Values estimated by a neural network for possibly hypothetical materials.

monoclinic HgScAlGeO6 (#5) was studied in ML-DFT-r2SCAN, where its clamped-ion permittivity ε_∞ computed with the r2SCAN functional equals 3.91.
The (10-11) facet of hexagonal cesium hexafluorosilicate (Cs2SiF6) (#186) was studied in ML-r²SCAN+rVV10, where its surface energy per unit area equals 0.29 J/m2.